Surrogate-model predictions

Formula, Method, Remark, Result
hexagonal MoC(11-20)/cubic BaSnO3(100) interface, surrogate r2SCAN+rVV10, this method failed a lab check: work of separation, ideal work of separation (W_sep) 2.4 J m⁻²
rhombohedral RbTbSe2(10-11)/trigonal CaCd2P2(10-11) interface, surrogate r2SCAN+rVV10, -, ideal work of separation (W_sep) 0.6 J m⁻²
cubic YB12(111)/hexagonal NbAu2(10-10) interface, surrogate r2SCAN+rVV10, -, ideal work of separation (W_sep) 6 J m⁻²
tetragonal Ir3Si(001)/orthorhombic Ti9Se2(100) interface, surrogate r2SCAN+rVV10, -, ideal work of separation (W_sep) 6 J m⁻²
orthorhombic SrSnO3(010)/cubic CrN(100) interface, surrogate r2SCAN+rVV10, -, ideal work of separation (W_sep) 3.2 J m⁻²
I4/mcm Hf2Si(001) on Pm-3m LiTl(100), surrogate r2SCAN+rVV10, -, ideal work of separation (W_sep) 2.6 J m⁻²
trigonal AgScSe2(0001)/trigonal Pr2O2S(0001) interface, surrogate r2SCAN+rVV10, -, ideal work of separation (W_sep) 1 J m⁻²
tetragonal V8N(100)/cubic Ti2C(100) interface, surrogate r2SCAN+rVV10, -, ideal work of separation (W_sep) 4.4 J m⁻²
Au(001)/K-terminated cubic perovskite-type KMgF3(001) stack, surrogate r2SCAN+rVV10, this method failed a lab check: a work of adhesion's change between two substrates, separation work 0.4 J m⁻²
Fm-3m Cu(111) on P4/mmm NbRu(111), surrogate r2SCAN+rVV10, -, ideal work of separation (W_sep) 3.8 J m⁻²
hexagonal Sc5Si3(0001)/hexagonal Hf5Al3N(0001) interface, surrogate r2SCAN+rVV10, -, ideal work of separation (W_sep) 4.2 J m⁻²
hexagonal Sc5Ge3(10-11)/tetragonal BaTe3(100) interface, surrogate r2SCAN+rVV10, this method failed a lab check: work of separation, ideal work of separation (W_sep) 2 J m⁻²
orthorhombic CoB(210)/orthorhombic Ru2Si(001) interface, surrogate r2SCAN+rVV10, -, ideal work of separation (W_sep) 3.9 J m⁻²
cubic CdSe(110)/tetragonal AgGaS2(101) interface, surrogate r2SCAN+rVV10, -, ideal work of separation (W_sep) 0.7 J m⁻²
Im-3m Na(110) on F-43m CuI(100), surrogate r2SCAN+rVV10, this method failed a lab check: work of separation, ideal work of separation (W_sep) 0.4 J m⁻²
cubic V3Sn(110)/orthorhombic Sr2Nb2O7(010) interface, surrogate r2SCAN+rVV10, this method failed a lab check: work of separation, ideal work of separation (W_sep) 2.4 J m⁻²
tetragonal CsAuCl3(112)/cubic GaSb(110) interface, surrogate r2SCAN+rVV10, -, ideal work of separation (W_sep) 0.8 J m⁻²
tetragonal Mo2B(001)/cubic LaRu2(100) interface, surrogate r2SCAN+rVV10, -, ideal work of separation (W_sep) 4.2 J m⁻²
tetragonal NbTe4(110)/tetragonal BaAu2O4(112) interface, surrogate r2SCAN+rVV10, this method failed a lab check: work of separation, ideal work of separation (W_sep) 1.5 J m⁻²
oP10-CrB4(101)/cubic ScPt(111) interface, surrogate r2SCAN+rVV10, -, ideal work of separation (W_sep) 2.8 J m⁻²
orthorhombic Cr3C2(001)/orthorhombic YSi(111) interface, surrogate r2SCAN+rVV10, -, ideal work of separation (W_sep) 3.4 J m⁻²
HfO2(010) (Pbca)/rhombohedral BaGeF6(10-10) interface, surrogate r2SCAN+rVV10, -, ideal work of separation (W_sep) 0.9 J m⁻²
half-Heusler LiAlGe(110)/orthorhombic CaZrO3(001) interface, surrogate r2SCAN+rVV10, -, ideal work of separation (W_sep) 1.7 J m⁻²
cubic YSb(100)/tetragonal CdZnTe2(001) [zincblende (100)] interface, surrogate r2SCAN+rVV10, this method failed a lab check: work of separation, ideal work of separation (W_sep) 1 J m⁻²
tetragonal Nb5Si3(101)/monoclinic Pd5B2(100) interface, surrogate r2SCAN+rVV10, -, ideal work of separation (W_sep) 4.1 J m⁻²
monoclinic Hf2Te(001)/orthorhombic Bi2O2S(021) interface, surrogate r2SCAN+rVV10, this method failed a lab check: work of separation, ideal work of separation (W_sep) 0.9 J m⁻²
monoclinic Nb6C5(110)/rhombohedral RbHoO2(0001) interface, surrogate r2SCAN+rVV10, this method failed a lab check: work of separation, ideal work of separation (W_sep) 0.5 J m⁻²
hexagonal Ta2GaC(0001)/trigonal Sb2Te(0001) interface, surrogate r2SCAN+rVV10, -, ideal work of separation (W_sep) 2 J m⁻²
P-1 Te3SeO8(001) on P-3m1 CaMg2Sb2(0001), surrogate r2SCAN+rVV10, -, ideal work of separation (W_sep) 0.6 J m⁻²
I4/mmm Sr2TiO4(001) on F-43m GaSb(100), surrogate r2SCAN+rVV10, -, ideal work of separation (W_sep) 0.8 J m⁻²
I-42d ZnGeP2(110) on Pa-3 SrN2O6(110), surrogate r2SCAN+rVV10, -, ideal work of separation (W_sep) 0.3 J m⁻²
fluorite-type NiSi2(110)/rock-salt PaAs(100) interface, surrogate r2SCAN+rVV10, -, ideal work of separation (W_sep) 1.8 J m⁻²